These calculated values have been blurred a little, so none is exact

[approximate HSE] monoclinic HfO2 (P21/c), Ca on Hf's site next to F on O's site (remark: at or just beyond a band edge in HSE06): (−1/−2) double acceptor level below the conduction band = -0.25 eV
[approximate HSE] beta-Ga2O3 (C2/m), Be on Ga's site next to S on O's site: (+1/−1) transition level below the conduction band = 1.94 eV